# A fitted model's guesses for known or invented materials (not calculations)

We ran ML-r2SCAN+rVV10 on the TiSe2(0001) (P-3m1)/Cu2O(110) (Pn-3m) interface (remark: this method failed a lab check) and found that its interfacial work of separation is 0.87 J/m2.
We ran ML-r2SCAN+rVV10 on the Na2Te(111) (Fm-3m)/AgAlSe2(110) (I-42d) interface (remark: this method failed a lab check) and found that its interfacial work of separation is 0.36 J/m2.
We ran ML-r2SCAN+rVV10 on the Pd3B(001) (Pnma)/GeO2(100) (P42/mnm) interface (remark: this method failed a lab check) and found that its interfacial work of separation is 1.13 J/m2.
We ran ML-r2SCAN+rVV10 on Cmc21 Cs2Se3(010) on Pm-3m SrTiO3(100) (remark: this method failed a lab check) and found that its interfacial work of separation is 0.63 J/m2.
When the Ag2SO4(111) (Fddd)/Bi2GeO5(100) (Cmc21) interface is calculated with ML-r2SCAN+rVV10 (remark: this method failed a lab check), the interfacial work of separation is 0.85 J/m2.
When the Pd(111) (Fm-3m)/HfN(100) (Fm-3m) interface is calculated with ML-r2SCAN+rVV10 (remark: this method failed a lab check), the interfacial work of separation is 3.84 J/m2.
We ran ML-r2SCAN+rVV10 on the Ag3PSe4(010) (Pmn21)/Zn2PN3(100) (Cmc21) interface (remark: this method failed a lab check) and found that its interfacial work of separation is 0.60 J/m2.
We ran ML-r2SCAN+rVV10 on the Au(111) (Fm-3m)/TiAl3(001) (I4/mmm) interface, coincidence cell 3 (remark: this method failed a lab check) and found that its interfacial work of separation is 3.52 J/m2.
We ran ML-r2SCAN+rVV10 on Pm-3m HoHg(110) on R-3m MgB9N(10-11) (remark: this method failed a lab check) and found that its interfacial work of separation is 3.10 J/m2.
We ran ML-r2SCAN+rVV10 on F-43m GaSb(110) on P63/mmc WSe2(0001) (remark: this method failed a lab check) and found that its interfacial work of separation is 0.24 J/m2.
We ran ML-r2SCAN+rVV10 on the SrHg(110) (Pm-3m)/Ge(100) (Fd-3m) interface (remark: this method failed a lab check) and found that its interfacial work of separation is 1.72 J/m2.
We ran ML-r2SCAN+rVV10 on the In(101) (I4/mmm)/K3OI(110) (Pm-3m) interface (remark: this method failed a lab check) and found that its interfacial work of separation is 0.54 J/m2.